Estimates for ideal, clean interfaces

At the ML-r²SCAN+rVV10 level, Sc<sub>2</sub>C (0001) (P-3m1) with a NiSb (10-10) (P6<sub>3</sub>/mmc) overlayer shows a work of separation of 2.38 J/m^2.
According to ML-r²SCAN+rVV10, Cu(001) on Ni2Si(210) (Co2Si structure) (remark: this method has passed no lab check, and failed one on pairs that react) has a work of separation of 3.36 J/m^2.
At the ML-r²SCAN+rVV10 level, CaAgAs (10-10) (P-62m) with a PdSi (011) (Pnma) overlayer (remark: this method failed a lab check: work of separation) shows a work of separation of 1.82 J/m^2.
At the ML-r²SCAN+rVV10 level, P63mc CdS(11-20) on Fm-3m PbF2(110) shows a work of separation of 0.37 J/m^2.
According to ML-r²SCAN+rVV10, Fm-3m Cu(111) on Fm-3m NdSe(100) has a work of separation of 1.66 J/m^2.
According to ML-r²SCAN+rVV10, a film of Pt (111) on corundum-type Ga<sub>2</sub>O<sub>3</sub> (0001) (remark: this method failed a lab check: a work of adhesion's change between two substrates) has a work of separation of 1.23 J/m^2.
At the ML-r²SCAN+rVV10 level, Os (0001) (P6<sub>3</sub>/mmc) with a Zn (0001) (P6<sub>3</sub>/mmc) overlayer shows a work of separation of 3.23 J/m^2.
At the ML-r²SCAN+rVV10 level, HoMg (110) (Pm-3m) with an YRh<sub>2</sub> (110) (Fd-3m) overlayer shows a work of separation of 3.36 J/m^2.
At the ML-r²SCAN+rVV10 level, PbTi<sub>3</sub>O<sub>7</sub> (100) (P2<sub>1</sub>/m) with a CeO<sub>2</sub> (110) (Fm-3m) overlayer shows a work of separation of 1.49 J/m^2.
According to ML-r²SCAN+rVV10, LaPt<sub>2</sub> (100) (Fd-3m) with a NbO (100) (Pm-3m) overlayer has a work of separation of 3.03 J/m^2.
According to ML-r²SCAN+rVV10, PdTe (10-10) (P6<sub>3</sub>/mmc) with a TmAu (110) (Pm-3m) overlayer has a work of separation of 2.04 J/m^2.
At the ML-r²SCAN+rVV10 level, Im-3m V(100) on Fm-3m SnF3(100) (remark: this method failed a lab check: work of separation) shows a work of separation of 3.05 J/m^2.
According to ML-r²SCAN+rVV10, ZrTe<sub>2</sub> (0001) (P-3m1) with an YSi (111) (Cmcm) overlayer has a work of separation of 0.83 J/m^2.
According to ML-r²SCAN+rVV10, SrPo (100) (Fm-3m) with a Pt (100) (Fm-3m) overlayer (remark: this method failed a lab check: work of separation) has a work of separation of 1.94 J/m^2.
At the ML-r²SCAN+rVV10 level, RbI (100) (Fm-3m) with a BiVO<sub>4</sub> (010) (Pbcn) overlayer shows a work of separation of 0.47 J/m^2.
According to ML-r²SCAN+rVV10, Pm-3m HfIr3(110) on P3221 CaIr2P2(10-10) (remark: this method failed a lab check: work of separation) has a work of separation of 3.3 J/m^2.
At the ML-r²SCAN+rVV10 level, Mo (110) (Im-3m) with a Sn (100) (I4<sub>1</sub>/amd) overlayer shows a work of separation of 3.28 J/m^2.
At the ML-r²SCAN+rVV10 level, P4/nmm LaSF(001) on P3121 BaZnO2(01-12) shows a work of separation of 0.93 J/m^2.
According to ML-r²SCAN+rVV10, KCl (100) (Fm-3m) with a SrO (100) (Fm-3m) overlayer has a work of separation of 0.3 J/m^2.
At the ML-r²SCAN+rVV10 level, Im-3m W(110) on Fm-3m Rb2Se(110) (remark: this method failed a lab check: work of separation) shows a work of separation of 1.06 J/m^2.
According to ML-r²SCAN+rVV10, P63/mmc ScTe(10-13) on C2/m CuAl(001) has a work of separation of 2.19 J/m^2.
According to ML-r²SCAN+rVV10, ZrN (100) (Fm-3m) with a Zn (0001) (P6<sub>3</sub>/mmc) overlayer has a work of separation of 1.65 J/m^2.
According to ML-r²SCAN+rVV10, ThSiO<sub>4</sub> (100) (I4<sub>1</sub>/amd) with a Ho (0001) (P6<sub>3</sub>/mmc) overlayer (remark: this method failed a lab check: work of separation) has a work of separation of 1.8 J/m^2.
At the ML-r²SCAN+rVV10 level, Cu<sub>2</sub>SiS<sub>3</sub> (010) (Cc) with a Ni<sub>2</sub>Si (001) (Pnma) overlayer (remark: this method failed a lab check: work of separation) shows a work of separation of 2 J/m^2.
At the ML-r²SCAN+rVV10 level, ZnTe (110) (F-43m) with a Ni<sub>2</sub>B (110) (I4/mcm) overlayer (remark: this method failed a lab check: work of separation) shows a work of separation of 2.04 J/m^2.
According to ML-r²SCAN+rVV10, TaSi<sub>2</sub> (0001) (P6<sub>4</sub>22) with a SrAg<sub>5</sub> (0001) (P6/mmm) overlayer has a work of separation of 2.29 J/m^2.
At the ML-r²SCAN+rVV10 level, CoAl (110) (Pm-3m) with a MoB<sub>2</sub> (10-11) (R-3m) overlayer shows a work of separation of 4.68 J/m^2.
At the ML-r²SCAN+rVV10 level, SrUO<sub>4</sub> (01-12) (R-3m) with a Si (111) (Fd-3m) overlayer shows a work of separation of 2.88 J/m^2.
According to ML-r²SCAN+rVV10, Pm-3m FeCo(110) on P63/mmc La(0001) has a work of separation of 3.19 J/m^2.
According to ML-r²SCAN+rVV10, KBr (100) (Fm-3m) with a K<sub>3</sub>OI (100) (Pm-3m) overlayer has a work of separation of 0.33 J/m^2.
According to ML-r²SCAN+rVV10, P42/n Zr3Ge(100) on P4/mmm TiAl(110) has a work of separation of 3.11 J/m^2.
At the ML-r²SCAN+rVV10 level, In (101) (I4/mmm) with a V<sub>2</sub>AlC (10-10) (P6<sub>3</sub>/mmc) overlayer shows a work of separation of 1.64 J/m^2.